Estimated by a model fitted to DFT

Task: estimate the ML-r2SCAN+rVV10 result for cubic ScAl3(100) on top of cubic CsAu(110) (remark: this method failed a lab check: work of separation).
Answer: W_sep 1.3 J m⁻²

Task: estimate the ML-r2SCAN+rVV10 result for cubic Fe4N(110) on top of orthorhombic YF3(010) (remark: this method failed a lab check: work of separation).
Answer: W_sep 0.6 J m⁻²

Task: estimate the ML-r2SCAN+rVV10 result for fluorite-type NiSi2(110) on top of cubic Ir(111).
Answer: W_sep 4.4 J m⁻²

Q: What does ML-r2SCAN+rVV10 give for orthorhombic Hf3AlN(001) on top of marcasite-type NiSb2(010)?
A: The W_sep is 2 J m⁻².

Q: What does ML-r2SCAN+rVV10 give for La(001) on top of YVO4(110) (zircon structure) (remark: this method failed a lab check: a work of adhesion's change between two substrates)?
A: The W_sep is 1.5 J m⁻².

Task: estimate the ML-r2SCAN+rVV10 result for Ru(0001) on top of ZnF2(110) (rutile structure) (remark: this method failed a lab check: a work of adhesion's change between two substrates).
Answer: W_sep 0.9 J m⁻²

Task: estimate the ML-r2SCAN+rVV10 result for B2 TiRe(111) on top of monoclinic AlNbO4(110) (remark: this method failed a lab check: work of separation).
Answer: W_sep 2.3 J m⁻²

Task: estimate the ML-r2SCAN+rVV10 result for I4/mcm Cr5B3(101) on Fm-3m Rh(110).
Answer: W_sep 5.7 J m⁻²

Task: estimate the ML-r2SCAN+rVV10 result for I4/mcm Fe2B(211) on P6/mmm YGa2(10-11).
Answer: W_sep 2.9 J m⁻²

Q: What does ML-r2SCAN+rVV10 give for cubic Mo3Ge(100) on top of tetragonal Rb2CaH4(001) (remark: this method failed a lab check: work of separation)?
A: The W_sep is 0.9 J m⁻².

Q: What does ML-r2SCAN+rVV10 give for P42/mnm CoGa3(100) on C2/m SrBi2O4(100) (remark: this method failed a lab check: work of separation)?
A: The W_sep is 0.6 J m⁻².

Task: estimate the ML-r2SCAN+rVV10 result for α-Ti3AlC2(0001) on top of cubic HfB12(111).
Answer: W_sep 8.4 J m⁻²

Task: estimate the ML-r2SCAN+rVV10 result for W(110) on top of Si2N2O(010) (sinoite structure) (remark: this method failed its lab check).
Answer: W_sep 2.7 J m⁻²

Task: estimate the ML-r2SCAN+rVV10 result for fcc Au(100) on top of orthorhombic Y3GaO6(110) (remark: this method failed a lab check: work of separation).
Answer: W_sep 0.9 J m⁻²

Q: What does ML-r2SCAN+rVV10 give for Ga(010) on top of NaTaO3(001) (orthorhombic perovskite structure) (remark: this method failed a lab check: a work of adhesion's change between two substrates)?
A: The W_sep is 0.8 J m⁻².

Q: What does ML-r2SCAN+rVV10 give for tetragonal CdZnTe2(100) [zincblende (110)] on top of orthorhombic LaYO3(001)?
A: The W_sep is 1.1 J m⁻².

Q: What does ML-r2SCAN+rVV10 give for kesterite Cu2ZnGeTe4(001) on top of tetragonal Ba2CaWO6(001)?
A: The W_sep is 1.1 J m⁻².

Q: What does ML-r2SCAN+rVV10 give for cubic LaSe(100) on top of tetragonal Ni2B(101)?
A: The W_sep is 2.3 J m⁻².

Task: estimate the ML-r2SCAN+rVV10 result for fcc Au(111) on top of tetragonal Hf5Te4(100).
Answer: W_sep 1.4 J m⁻²

Task: estimate the ML-r2SCAN+rVV10 result for orthorhombic SrNbO3(010) on top of orthorhombic SrBi2Ta2O9(100) (remark: this method failed a lab check: work of separation).
Answer: W_sep 3.2 J m⁻²

Task: estimate the ML-r2SCAN+rVV10 result for Pt(001) on top of Co-terminated CoSi(111) (FeSi structure) (remark: this method has passed no lab check, and failed one on pairs that react).
Answer: W_sep 4.3 J m⁻²

Q: What does ML-r2SCAN+rVV10 give for P213 CoSi(100) on Fm-3m Cs2GeF6(111) (remark: this method failed a lab check: work of separation)?
A: The W_sep is 0.3 J m⁻².

Q: What does ML-r2SCAN+rVV10 give for cubic Mo3Si(100) on top of hcp Os(0001)?
A: The W_sep is 5 J m⁻².

Task: estimate the ML-r2SCAN+rVV10 result for Be(0001) on top of CoO-terminated PtCoO2(01−11) (delafossite structure) (remark: this method has passed no lab check, and failed one on pairs that react).
Answer: W_sep 2.5 J m⁻²